Calculated results with some random noise added

approximate HSE gives a defect pair of an Al dopant on a Ga site and a S dopant on an O site in beta-gallium(III) oxide (remark: Al_Ga–S_O(+6) can rearrange into a lower defect; Al_Ga–S_O(+6) may not be converged; the host may rearrange around Al_Ga–S_O(+4); the host may rearrange around Al_Ga–S_O(+6)) an ε(6+/4+) − E_v of 0.78 eV.

approximate HSE predicts that a defect pair of a Ge dopant on an Al site and a N monovacancy in 2H-aluminum nitride has an ε(3+/2+) − E_v of 0.19 eV.

approximate HSE gives a defect pair of a N dopant on an O site and a Si dopant on an Al site in rhombohedral perovskite LAO an ε(+/0) − E_v of 1.62 eV.

approximate HSE predicts that a defect pair of a Sc dopant on a Hf site and a Sc dopant on a Hf site in ordered Hf0.5Zr0.5O2 [No. 7] (an ordered alloy) has an ε(0/2−) − E_v of 1.5 eV.

approximate HSE predicts that a defect pair of a Si dopant on a Zr site and an O interstitial in monoclinic zirconium dioxide has an ε(0/2−) − E_v of 2 eV.

approximate HSE predicts that Mg on Al's site next to N on O's site in α-Al2O3 [R-3c] has an ε(+/0) − E_v of 1.48 eV.

approximate HSE predicts that a defect pair of a Si monovacancy and interstitial H in 4H-silicon carbide (remark: v_Si–H_i(+1) can rearrange into a lower defect; v_Si–H_i can rearrange into a lower defect; at or just beyond a band edge in HSE06) has an ε(+/0) − E_v of 0.45 eV.

approximate HSE gives a defect pair of an Al dopant on a Ga site and interstitial F in InGaZnO4 (IGZO) [No. 10] (an ordered alloy) (remark: Al_Ga–F_i(+1) can rearrange into a lower defect; Al_Ga–F_i can rearrange into a lower defect) an ε(+/0) − E_v of 0.39 eV.

approximate HSE gives a defect pair of a B substitutional and an O substitutional in diamond (carbon) an ε(0/−) − E_v of 3.85 eV.

approximate HSE predicts that a defect pair of a Ga substitutional and an In substitutional in c-silicon has an ε(0/−) − E_v of 1.16 eV.

approximate HSE gives As on Si's site next to interstitial O in alpha-quartz SiO2 [P3221] an ε(+/0) − E_v of 2.44 eV.

approximate HSE predicts that a defect pair of a Cd dopant on a Ga site and a Mn dopant on a Ga site in wurtzite gallium(III) nitride has an ε(+/0) − E_v of 0.83 eV.

approximate HSE gives a defect pair of a N dopant on an O site and a N dopant on an O site in B4 zinc(II) oxide an ε(−/2−) − E_v of 2.03 eV.

approximate HSE predicts that a Nb dopant on a Hf site in monoclinic hafnia has an ε(+/0) − E_v of 3.62 eV.